None of the values below was calculated or measured; each is a machine-learned estimate of what the named method would yield. Some random noise has been added.

Based on surrogate HSE06, the complex binding energy (sum of the two neutral formation energies minus that of the neutral pair) for the Mn interstitial and the F_i defect in adjacent positions in the rutile TiO2 lattice is estimated at 3.3 eV.
We report the surrogate HSE06 binding energy (energy released when two neutral defects form a neutral pair) for a pair of adjacent defects in hafnon, HfSiO4 comprising S at a site normally held by O and Pd occupying one Si site as 2.38 eV.
If you need the binding energy (energy released when two neutral defects form a neutral pair) for the nearest-neighbour configuration of interstitial S and Bi substituting for C in 4H-SiC, surrogate HSE06 gives 2.2 eV.
The surrogate HSE06 number for the pairwise binding energy of Nb occupying one W site directly beside the La-on-W substitution in monolayer WSe2 (remark: all defects neutral) is about 0.7 eV.
For the first-neighbour pair formed by one Cl atom in place of a host O atom and the Zr_Ti substitutional defect in anatase TiO2, surrogate HSE06 gives the neutral-pair binding energy (positive when the pair is more stable than its separate neutral parts) as 1.0 eV.
When the first-neighbour pair formed by the F_As substitutional defect and Y occupying one Ga site in zinc-blende GaAs (remark: all defects neutral) is treated with surrogate HSE06, the defect-defect binding energy is 1.5 eV.
For zinc-blende GaSb with Br occupying one Sb site sitting right next to the Cl-on-Sb substitution, we find the surrogate HSE06 binding energy (energy released when two neutral defects form a neutral pair) to be about 1.1 eV.
We consider substitutional H on the Te site with interstitial Na as its nearest neighbour in ZnTe (F-43m), for which the surrogate HSE06 association energy (energy released on pairing, with all species neutral) is 1.3 eV.
Turning to interstitial Na and one F atom in place of a host S atom side by side in bulk 2H-WS2, the surrogate HSE06 neutral-state binding energy amounts to 1.16 eV.
Surrogate HSE06 puts the pairing energy (isolated neutral defects minus neutral pair, positive if bound) for Br occupying one Te site and the N interstitial in adjacent positions in the CdTe (F-43m) lattice at about 1.18 eV.
Going by surrogate HSE06, the pair binding energy (neutral charge states, negative if unbound) for an interstitial Na atom directly beside a single B interstitial in ZnS (F-43m) should be 1.24 eV.
With the surrogate HSE06 functional, the pair stabilization energy (energy saved by combining two neutral defects into a neutral complex) for a complex of P occupying one F site and a single P atom replacing F at nearest-neighbour separation in CaF2 (Fm-3m) works out to 3.6 eV.
Our surrogate HSE06 estimate of the defect-pair binding energy for bixbyite Y2O3 with an interstitial Cu atom sitting right next to a single Sn atom replacing Y (remark: all defects neutral) is 0.66 eV.
Our surrogate HSE06 estimate of the binding energy (cost of moving the two defects far apart, all species neutral) for rutile SnO2 with Hf on the Sn sublattice sitting right next to substitutional S on the O site is 0.50 eV.
